Estimates from a network trained on simulations for materials that may not exist (not first-principles results)

CaN4Ta2 (R-3m) by ML-r2SCAN meta-GGA → me* 0.63 m_e
Ba3LaIrO6 (R-3c), (01-12) surface by ML-r2SCAN meta-GGA → surface energy σ 1.00 J m⁻²
Pd2Cu2Ga3 (C2/m) by ML-r2SCAN meta-GGA → shear modulus G 43.0 GPa
V5Si3/InGaAs2(001) metal-semiconductor junction by ML-r2SCAN meta-GGA → interfacial energy 1.29 J m⁻²
junction between InAsP (P content 62.5%) and AlSb on a (001) InAs substrate by ML-HSE06 + spin-orbit coupling (remark: this method failed a lab check) → conduction band discontinuity ΔEc (positive if higher in AlSb) 1.09 eV
F4Fe3O12Se4Y (P2_1/m) by ML-r2SCAN meta-GGA → me* 19.0 m_e
Pm-3m SrTl(111) on Cmc21 Zn2PN3(100) by ML-r2SCAN+rVV10 with HSE06 band edges (remark: this method failed a lab check) → Ec − EF at the interface 2.24 eV
a-Sb18Te58S24 by an ML model of a learned potential → ρ 5.29 g/cc
junction between Al0.9375Ga0.0625As0.375P0.625 and GaAsP (P content 50%) on a (001) AlP substrate by ML-HSE06 + spin-orbit coupling (remark: this method failed a lab check) → valence band discontinuity ΔEv (positive if higher in Al0.9375Ga0.0625As0.375P0.625) -0.64 eV
Si0.9Dy0.1O1.95/single-layer MoS2 heterojunction by ML-r2SCAN with hybrid band edges (remark: a learned potential made the glass; this method failed a lab check; 4f levels left out) → conduction-edge offset (barrier for electrons) 2.95 eV
La5Nb5Ag6Te6 (Pmma) by ML-r2SCAN meta-GGA → shear modulus G 30.1 GPa
a-Ta54C23H23 (2.418 g/cc) by ML-r2SCAN meta-GGA (remark: a learned potential made the glass) → static relative permittivity εr 16.4
O7Sr3Tc2 (I4/mmm) by ML-r2SCAN meta-GGA → E_form -2.56 eV atom⁻¹
titanium containing dissolved tin at 900 kelvin by ML-r2SCAN meta-GGA → ΔG_seg (bulk → GB) -0.23 eV
RuAl(110)/BaO-terminated BaZrO3(001) interface by ML-r2SCAN+rVV10 with HSE06 band edges → Ec − EF at the interface 1.66 eV
Be2MgN2 (I4/mcm) by ML-HSE06 with spin-orbit coupling where it matters, averaged at 300 K, over all directions → ⟨mh*⟩ (HSE06) 1.29 m_e
HoMg(100)/CaSb2O6(10-12) interface by ML-r2SCAN+rVV10 with HSE06 band edges (remark: this method failed a lab check; 4f levels left out) → Ec − EF at the interface 0.07 eV
ErSi on AlP(110) by ML-r2SCAN meta-GGA → interfacial energy -0.05 J m⁻²
In(101)/Y2SiO5(−111) interface by ML-r2SCAN+rVV10 with HSE06 band edges → Ec − EF at the interface 2.60 eV
CsN4O2Pa3 (R-3) by ML-r2SCAN+U → predicted bandgap 2.09 eV
Ge4O5 (P4_12_12), (100) facet by ML-r2SCAN meta-GGA → surface energy σ 0.34 J m⁻²
MoO6Zn3 (C2), Zn-site Gd by ML-r2SCAN with HSE06 band edges (remark: further charges may be stable; 4f levels left out) → (-1/0) thermodynamic transition level above the valence band edge 3.35 eV
C17H15NO3 (P-1), (100) facet by ML-r2SCAN+rVV10 → E_vac − E_VBM 5.21 eV
junction between K0.5Ag0.5NbO3 and Y0.5Bi0.5GaO3 on a (001) BaTiO3 substrate by an ML model of a dielectric-dependent hybrid + spin-orbit coupling (remark: this method failed a lab check) → conduction band discontinuity ΔEc (positive if higher in Y0.5Bi0.5GaO3) 1.94 eV